Wherever a method is named below, the value is a machine-learned estimate of what it would give, not a calculation or measurement. Some random noise has been added.

For Au(001) bonded to SnO2(100) (rutile structure) with an amount of Cl equivalent to 1/4 ML in between (remark: not checked against measurements), the relaxed work of separation at the ML-r2SCAN level of theory is 0.10 J/m2.
ML-r2SCAN puts the segregation energy per atom (most stable interface position minus a position inside the semiconductor) for interstitial Zn in the interfacial region of ScGe (CrB type)/Si(001) (remark: an idealized interface) at -2.1 eV.
When Si with Nb on the Si sublattice sitting right next to the Ni-on-Si substitution is treated with ML-HSE06, the pair dissociation energy (energy needed to split the neutral pair into isolated neutral defects) is 2.3 eV.
Result for the H interstitial placed at the Pt2Ge (Fe2P type)-on-Si(001) interface (remark: an idealized interface), ML-r2SCAN level, minimum segregation energy (interface minus semiconductor interior, at the most favourable site): -0.6 eV.
At the ML-r2SCAN+rVV10 level, the work of separation (relaxed separated slabs minus the joined interface, per unit area, with the impurity on its preferred side) for the interface between W(110) and TaN(110) (rock salt structure) containing 9.8e14 atoms/cm² of P (remark: this method has passed no lab check, and failed one on pairs that react) is about 3.07 J/m2.
The ML-r2SCAN value of the relaxed work of separation for the RuAl(110)-on-ζ-Fe2N-type Mo2C(111) interface carrying 10.9 atoms of O per square nanometre (remark: not checked against measurements) is 1.7 J/m².
The ML-HSE06 result for the interstitial-to-cluster binding energy of the complex formed when an interstitial W atom joins the dopant-decorated vacancy Ge2V in Si (remark: all defects neutral) is 3.2 eV.
